These calculated values have been blurred a little, so none is exact

cubic diamond (C), P at a substitutional site adjacent to Be at a substitutional site
functional: approximate hybrid DFT (HSE06)
binding energy (positive if they attract) (Be_C(0) + P_C(+1) → Be_C–P_C(+1)): 1.29 eV

C-type Sc2O3, Si dopant on a Sc site adjacent to a Si dopant on a Sc site
functional: approximate hybrid DFT (HSE06)
binding energy (positive if they attract) (Si_Sc(+1) + Si_Sc(+1) + h⁺ → Si_Sc–Si_Sc(+3)): 0.97 eV

rhombohedral LaAlO3, S–vacancy pair moving on the O sublattice, 2+ charge state
functional: approximate DFT (r2SCAN)
migration barrier (in all three dimensions): 0.9 eV

beta-Si3N4, O interstitial adjacent to a B dopant on a Si site
functional: approximate hybrid DFT (HSE06)
remark: B_Si–O_i(+1) can rearrange into a lower defect; B_Si–O_i can rearrange into a lower defect
binding energy (positive if they attract) (B_Si(0) + O_i(+1) → B_Si–O_i(+1)): 1.4 eV

wurtzite AlN [#186], Ti dopant on an Al site adjacent to an O dopant on a N site
functional: approximate hybrid DFT (HSE06)
binding energy (positive if they attract) (O_N(0) + Ti_Al(-1) → O_N–Ti_Al(-1)): 1.3 eV

Si-I, C interstitial adjacent to Ga at a substitutional site
functional: approximate hybrid DFT (HSE06)
remark: the host may rearrange around Ga_Si–C_i(+1)
transition level above valence band (+1/0): 0.22 eV

2H-MoS2 [#194], P dopant on a S site adjacent to a P dopant on a S site
functional: approximate hybrid DFT (HSE06)
remark: P_S–P_S(0) has its parts in two layers
binding energy (positive if they attract) (P_S(-1) + P_S(-1) + 2 h⁺ → P_S–P_S(0)): 0.86 eV

monoclinic HfO2, La dopant on a Hf site adjacent to a C dopant on an O site
functional: approximate hybrid DFT (HSE06)
binding energy (positive if they attract) (C_O(-1) + La_Hf(-1) → C_O–La_Hf(-2)): -0.39 eV

monoclinic ZrO2, H interstitial adjacent to a C dopant on an O site
functional: approximate hybrid DFT (HSE06)
binding energy (positive if they attract) (C_O(-2) + H_i(-1) → C_O–H_i(-3)): -0.04 eV

hexagonal BN, H interstitial adjacent to a Be dopant on a B site
functional: approximate hybrid DFT (HSE06)
binding energy (positive if they attract) (Be_B(-1) + H_i(-1) → Be_B–H_i(-2)): -0.42 eV

3C-SiC [F-43m], Al on Si's site next to a vacancy of Si
functional: approximate hybrid DFT (HSE06)
remark: Al_Si–v_Si can rearrange into a lower defect; v_Si can rearrange into a lower defect
binding energy (positive if they attract) (Fermi level at the conduction band's bottom): -0.77 eV

wurtzite GaN, Ga vacancy defect adjacent to a Sn dopant on a Ga site
functional: approximate hybrid DFT (HSE06)
transition level above valence band (+1/0): 0.84 eV

zinc-blende InP [#216], Zn dopant on an In site adjacent to a P antisite on the In site
functional: approximate hybrid DFT (HSE06)
binding energy (positive if they attract) (P_In(+1) + Zn_In(-1) → P_In–Zn_In(0)): 0.86 eV

beta-Ga2O3 [C2/m], N on O's site next to interstitial H
functional: approximate hybrid DFT (HSE06)
remark: N_O–H_i(+5) may not be converged
transition level above valence band (+5/+3): 0.85 eV

rhombohedral YOF, Sn_i diffusion, 4+ charge state
functional: approximate DFT (r2SCAN)
remark: The r2SCAN search in the smaller supercell gave a path whose top lies 0.7 eV above this path's highest saddle in that same cell; In r2SCAN a form with the displaced host atom further from the guest, or the host further rearranged, lies up to 0.1 eV below the lowest compact form; In r2SCAN the search met a form with two or more host atoms on other elements' sites, 3.7 eV under the path's top; The r2SCAN search in 96 sites also met a path whose top is at only about 2.3 eV; The lowest form's or the saddle's largest moves, in the smaller cell and then in HSE06, add up to over 0.8 Å, so HSE06's value is less sure
migration barrier (within the (0 0 1) plane): 2.46 eV

SiO2 [P3221], Au migration by the interstitial mechanism, α-quartz, charge -1
functional: approximate hybrid DFT (HSE06)
migration barrier (along [0 0 1]): 0.21 eV

HfZrO4 [Pc], interstitial H next to interstitial H, an ordered alloy
functional: approximate hybrid DFT (HSE06)
transition level above valence band (+2/0): 4.08 eV

alpha-Al2O3, N dopant on an O site adjacent to a Mg dopant on an Al site
functional: approximate hybrid DFT (HSE06)
binding energy (positive if they attract) (Mg_Al(-1) + N_O(+3) → Mg_Al–N_O(+2)): 1.52 eV

CuAu-I ordered In0.5Ga0.5As, H interstitial adjacent to a Si dopant on an In site, ordered alloy
functional: approximate hybrid DFT (HSE06)
binding energy (positive if they attract) (Fermi level at the valence band's top): 0 eV

C-type Y2O3, Al dopant on an Y site adjacent to an Al dopant on an Y site
functional: approximate hybrid DFT (HSE06)
transition level below conduction band (0/-1): -0.1 eV

bixbyite In2O3, Mg dopant on an In site adjacent to a Ge dopant on an In site
functional: approximate hybrid DFT (HSE06)
binding energy (positive if they attract) (Ge_In(+1) + Mg_In(-1) → Ge_In–Mg_In(0)): 0.67 eV

zinc-blende Si0.5Ge0.5, H interstitial adjacent to a P dopant on a Si site, ordered alloy
functional: approximate hybrid DFT (HSE06)
remark: P_Si–H_i(+2) can rearrange into a lower defect
transition level above valence band (+2/0): 0.64 eV

B4 ZnO, S dopant on an O site adjacent to an Ag dopant on a Zn site
functional: approximate hybrid DFT (HSE06)
binding energy (positive if they attract) (Fermi level at mid-gap): 0.03 eV

GaAs [F-43m], P migration by the vacancy mechanism, zinc-blende, on As's site, paired with a vacancy of As, charge -1
functional: approximate DFT (r2SCAN)
migration barrier (in all three dimensions): 2.24 eV

sphalerite (ZnS), zinc divacancy
functional: approximate hybrid DFT (HSE06)
remark: v_Zn–v_Zn(-4) is lower with its parts further apart; v_Zn–v_Zn(-4) may not be converged; v_Zn–v_Zn can rearrange into a lower defect
binding energy (positive if they attract) (Fermi level at the conduction band's bottom): -2.11 eV

α-SnO, tin divacancy
functional: approximate hybrid DFT (HSE06)
remark: the host may rearrange around v_Sn–v_Sn(-2); v_Sn–v_Sn(-4) may not be converged
transition level above valence band (-2/-4): 0.74 eV

hafnon (HfSiO4), N dopant on an O site adjacent to a F dopant on an O site
functional: approximate hybrid DFT (HSE06)
remark: the host may rearrange around F_O–N_O(-2)
transition level above valence band (0/-2): 5.55 eV

fluorite CaF2, Ca vacancy defect adjacent to an Y dopant on a Ca site
functional: approximate hybrid DFT (HSE06)
remark: the host may rearrange around Y_Ca–v_Ca(+1)
transition level above valence band (+1/0): 1.59 eV